compound, method, remark, modulus of elasticity [GPa]
amorphous Al48Si41Mo11 oxide, ML-r2SCAN+rVV10, a learned potential made the glass, 87